# A fitted model's guesses for possibly hypothetical materials (not first-principles results)

Formula & Space group & Case & Method & Ionization energy [eV] \\
\hline
tetragonal SrMoO₄(001) slab & #88 & from the bulk band edges & ML-DFT (r2SCAN) & 7.5 \\
monoclinic AgCuRhF₆(021) slab & #9 & from the bulk band edges & ML-DFT (r2SCAN) & 6.5 \\
Cu4GeO4 & Pc & (010) surface, from the bulk band edges & ML-hybrid DFT (HSE06) & 5.8 \\
Te(SCN)F & Pnma & (010) surface, from the bulk band edges & ML-hybrid DFT (HSE06) & 6.4 \\
Mg2PN3 & Cmce & (001) surface, from the bulk band edges & ML-hybrid DFT (HSE06) & 5.9 \\
CaYAgSe3 & P21/m & (10-1) surface, from the bulk band edges & ML-hybrid DFT (HSE06) & 4.3 \\
tetragonal Rb₂KScF₆(112) slab & - & from the bulk band edges & ML-DFT (r2SCAN) & 8.4 \\
monoclinic CsK₄GeO₄(NH₂) & #5 & (30-1) surface, from the bulk band edges & ML-hybrid DFT (HSE06) & 3.4 \\
ZnIn2S4 & C2 & (100) surface, from the bulk band edges & ML-DFT (r2SCAN) & 7.0 \\
trigonal Mg₁₀(PO₄)₆Te(0001) slab & #147 & from the bulk band edges & ML-DFT (r2SCAN) & 6.2 \\
ScSbSe3 & Fddd & (011) surface, from the bulk band edges & ML-r²SCAN+rVV10 & 4.9 \\
rhombohedral Bi₂SrSe₄(10-110) slab & #166 & from the bulk band edges & ML-hybrid DFT (HSE06) & 5.2 \\